Predictions of a model fitted to DFT.

compound & space group & functional & gap slope with pressure [meV/GPa] \\
\hline
Ba$_{4}$Cu$_{2}$B$_{2}$O$_{9}$ & No. 69 & ML-r2SCAN & 10 \\
InBiS$_{3}$ & No. 36 & ML-r2SCAN+rVV10 & -108 \\
NaLiAu$_{2}$F$_{8}$ & No. 46 & ML-r2SCAN & -27 \\
C$_{6}$H$_{16}$N$_{2}$O$_{6}$P$_{2}$Pb & No. 15 & ML-r2SCAN+rVV10 & -8 \\
Lu2CuB8O16 & Pbam & ML-r2SCAN & -6 \\
HgPdTeO6 & P-31c & ML-r2SCAN & 27 \\
Ca$_{2}$PdTiO$_{6}$ & No. 14 & ML-r2SCAN & 15 \\
Fr$_{2}$Mg$_{2}$NiPdF$_{10}$ & No. 1 & ML-r2SCAN+U & -3 \\
MnBC5O5Cl2 & Fdd2 & ML-r2SCAN+U & -73 \\
Se9H13BrV2O2 & P-1 & ML-r2SCAN+rVV10 & -51 \\
ScAlTeO$_{6}$ & No. 163 & ML-r2SCAN & 28 \\
GaFeCo3GeF15 & Pna21 & ML-r2SCAN+U & -10 \\
Na$_{6}$Fe$_{2}$O$_{5}$ & No. 8 & ML-r2SCAN+U & 39 \\
Mg$_{2}$VWO$_{6}$ & No. 1 & ML-r2SCAN+U & -6 \\
La2TiO4(CO3) & P4/mbm & ML-r2SCAN & 15 \\
V(SO$_{4}$)F & No. 4 & ML-r2SCAN+U & -1 \\
MgZnTe$_{2}$ & No. 122 & ML-r2SCAN+rVV10 & 102 \\
RbCrF$_{5}$ & No. 26 & ML-r2SCAN+U & -14 \\
Cs$_{2}$NaInAs$_{2}$ & No. 64 & ML-r2SCAN+rVV10 & 146 \\
Mn$_{2}$P$_{4}$H$_{12}$C$_{3}$NO$_{12}$ & No. 2 & ML-r2SCAN & -48 \\
MgPtI$_{6}$ & No. 12 & ML-r2SCAN+rVV10 & -101 \\
SiSnS4 & P-3m1 & ML-r2SCAN+rVV10 & -85 \\
apatite-type Sr$_{10}$(PO$_{4}$)$_{6}$S & - & ML-r2SCAN & 34 \\
CuNbZrS$_{4}$ & No. 8 & ML-r2SCAN & -14 \\